crystal; theory; remark; result
interface of Cd0.125Mg0.875Se0.875Te0.125 with GaAs0.0625Sb0.9375, (001) orientation, at the in-plane lattice constant of In0.9375Al0.0625As; ML-HSE06 with spin–orbit coupling; this method failed a lab check; valence band offset E_v(Cd0.125Mg0.875Se0.875Te0.125) − E_v(GaAs0.0625Sb0.9375) -1.96 eV
Al0.25Ga0.75As/In0.375Ga0.625P on Ge(110); ML-HSE06 with spin–orbit coupling; this method failed a lab check; valence band offset E_v(Al0.25Ga0.75As) − E_v(In0.375Ga0.625P) 0.32 eV